crystal, space group, case, method, remark, result
SiGe (Ge content 84.375%)/gallium arsenide heterojunction on a (110) Ge substrate, -, -, ML-HSE06 + spin-orbit coupling, this method failed a lab check, barrier height for holes going from Si0.15625Ge0.84375 to GaAs 0.49 eV
H14C16N2O3, "Im-3m, cubic", "interchange of one N atom and one C atom, charge: 0", ML-r2SCAN, -, energy cost of swapping two nearby atoms 0.46 eV
BeGe2O7Sr2, "R-3, rhombohedral", -, ML-r2SCAN, -, formation energy from the elements -2.56 eV/atom
Sr3Hf2O7, I4/mmm, -, ML-HSE06, -, high-frequency dielectric constant 3.70
"amorphous B2O3-MgO-Ga2O3 (37.4 mol% MgO and 5.7 mol% Ga2O3, balance B2O3)", -, -, ML-r2SCAN+rVV10, a learned potential made the glass, volumetric mass density 2.44 g/cm^3
amorphous Si0.58Al0.36Y0.06O1.63N0.1, -, -, ML-r2SCAN, a learned potential made the glass, estimated band gap including tail states 4.07 eV
calcium stannate/KTa0.5Sb0.5O3 heterojunction on a (001) KTa0.25Sb0.75O3 substrate, -, -, an ML model of a dielectric-dependent hybrid + spin-orbit coupling, this method failed a lab check, barrier height for holes going from CaSnO3 to KTa0.5Sb0.5O3 -0.20 eV
Nb2O11SmY3, "P-3m1, trigonal", -, "ML-HSE06, on the structure from r2SCAN", -, high-frequency dielectric constant 4.35